Rough figures, taken from calculations and perturbed at random

α-quartz SiO2, As on Si's site next to C on O's site
functional: approximate HSE06
remark: As_Si–C_O(+1) can rearrange into a lower defect; As_Si–C_O can rearrange into a lower defect
+1/0 thermodynamic level below the CBM: 4.93 eV